formula; space group; system; functional; remark; result
RaSrMn2O6; P63/mmc; -; ML-r2SCAN+U and HSE06; -; static dielectric constant 25.1
Cu2GeS3SeY; #12; Se vacancy; ML-r2SCAN with HSE06 band edges; further charges may be stable; (0/-) CTL above the VBM 1.11 eV
a-S0.42Te0.37Al0.16Sb0.05; -; -; ML-DFT-HSE06; a learned potential made the glass; estimated band gap (tail states excluded) 1.61 eV
B2Fe6Ga6PdV9; #28; -; ML-DFT-r2SCAN; -; E_f -0.30 eV atom⁻¹
(1 0 0)-oriented Ac2NZn surface; #129; -; ML-DFT-r2SCAN; -; workfunction 2.51 eV
AlGaN2(0001) contacted by Pt; -; -; ML-DFT-r2SCAN; -; interfacial energy σ 0.01 J/m²
amorphous silicon calcium oxynitride (Si0.78Ca0.22O0.799N0.654); -; -; ML-r2SCAN+rVV10; a learned potential made the glass; formation energy per atom -2.17 eV atom⁻¹
bilayer SiAs2; -; -; ML-r2SCAN+rVV10; this method failed a lab check; interfacial work of separation 0.291 J/m²
(11-20)-oriented AcI3O9 surface; #173; from the bulk band edges; ML-DFT-HSE06; -; VBM depth below vacuum 8.04 eV
CrDy3N9W2; #156; -; ML-DD-RSH-CAM with spin-orbit coupling; 4f levels left out; estimated electronic band gap 1.68 eV
Si(110) contacted by PdCoO2; -; -; ML-r2SCAN with HSE06 band edges; this method failed a lab check; n-type Schottky barrier 0.19 eV
SnPt2S6; I41/a; -; ML-r2SCAN+rVV10; without LO-TO splitting; highest-frequency Γ mode without LO–TO splitting 364 cm^-1
(2 2 1)-oriented HfIr3Ti surface; #221; -; ML-r2SCAN+rVV10; -; surface energy σ 2.36 J/m²
(0 0 1)-oriented GaMg2RuSr surface; #123; -; ML-DFT-r2SCAN; -; surface energy σ 0.90 J/m²
WSi2(110)/ML ZrS3 junction; -; -; ML-r2SCAN+rVV10; -; unrelaxed work of separation W_sep 1.77 J/m²
a-B0.58Ni0.19Si0.12P0.11; -; -; ML-DFT-r2SCAN; "a learned potential made the glass; the modulus is about 15% above a fully relaxed glass's"; elastic modulus 161 GPa